The following values are all machine-learning estimates of the named functional's results, rather than calculations or measurements. Some random noise has been added.

With the ML-estimated HSE06 functional, the association energy (energy released on pairing, with all species neutral) for the nearest-neighbour configuration of the Ge_W substitutional defect and Cl at a site normally held by S in bulk 2H-WS2 works out to 1.6 eV.
At the ML-estimated HSE06 level, the binding energy (separated minus paired, all defects neutral) for germanium containing a single Pd atom replacing Ge and substitutional La as nearest neighbours is 1.5 eV.
ML-estimated HSE06 | a cluster of four Sn substituted next to a vacancy in germanium after capturing an interstitial Al atom | interstitial binding energy (relative to the existing neutral cluster and a distant neutral interstitial, positive if bound) | 3.1 eV
Property: relaxed adhesion energy (work per area to split the interface, minimized over which surface keeps the impurity); system: Ru(0001)/X2 oxyorthosilicate-type Y2SiO5(-111) with 6.6 atoms/nm² of H between film and substrate (remark: this method failed a lab check: a work of adhesion's change between two substrates); ML-estimated r2SCAN+rVV10 value: 1.04 J/m2.
For a system consisting of an interface between Rh and Si(001) containing Co at an interstitial site (remark: an idealized interface), the ML-estimated r2SCAN dopant segregation energy is about -2.0 eV.
With the ML-estimated HSE06 functional, the binding energy (cost of moving the two defects far apart, all species neutral) for substitutional Sc with a single Mo atom replacing Si as its nearest neighbour in Si (Fd-3m) works out to 2.4 eV.
The short answer is that the ML-estimated r2SCAN interface segregation energy (lowest-energy interface site minus semiconductor bulk site) for Ru2Si on SiGe(001) with Sn on a host lattice site at the interface (remark: an idealized interface) is about -0.08 eV.
If you need the segregation energy per atom (most stable interface position minus a position inside the semiconductor) for an extra Zr atom between lattice sites sitting between the Lu film and the Si(111) surface (remark: an idealized interface), ML-estimated r2SCAN gives -3.20 eV.
Going by ML-estimated HSE06, the binding energy of the added interstitial for Ge containing interstitial Cl attached to the As3V complex (remark: all defects neutral) should be 2.4 eV.
The ML-estimated HSE06 data give the binding energy (separated minus paired, all defects neutral) for the nearest-neighbour configuration of Si occupying one In site and the Zn vacancy in InGaZnO4 as about 2.6 eV.
For a system consisting of a vacant site bordered by one B and one Se in substitutional positions in silicon (remark: all defects neutral), the ML-estimated HSE06 cumulative binding energy is 3.2 eV.
The table lists the ML-estimated r2SCAN relaxed separation work for Nb(110) in contact with YF3(010) (β-YF3 structure) across an interface containing 8.4e14 atoms/cm² of H (remark: not checked against measurements) as 0.1 J/m2.
For a system consisting of Sr occupying one Y site with an extra C atom between lattice sites as its nearest neighbour in Y2O3 (Ia-3) (remark: all defects neutral), the ML-estimated HSE06 binding energy is 2.02 eV.
We report the ML-estimated r2SCAN segregation energy (minimum dopant energy over interface sites minus its energy within the semiconductor) for interstitial W at the plane of contact between RhSi and SiGe(001) (remark: an idealized interface) as -2.61 eV.
The ML-estimated r2SCAN functional places the work of adhesion (energy per area to part the interface into relaxed surfaces, leaving the impurity where the energy is lower) for Au(001) on Al-ended 211 MAX-type Nb2AlC(0001) with O at a dose of 1.2e15 cm^-2 where the two meet (remark: not checked against measurements) at 0.35 J/m2.
As for an extra Ag atom between lattice sites and the Ag-on-Si substitution side by side in HfSiO4 (I41/amd), the neutral complex binding energy with ML-estimated HSE06 comes out at 6.25 eV.
The value we adopt for the ML-estimated HSE06 association energy (energy released on pairing, with all species neutral) of a pair of adjacent defects in Ge comprising the Zn_Ge substitutional defect and a single Ti interstitial is 1.8 eV.
With exchange and correlation described by ML-estimated HSE06, the binding energy (cost of moving the two defects far apart, all species neutral) for wurtzite AlN containing the Co interstitial and the Se_N substitutional defect as nearest neighbours is about 0.4 eV.
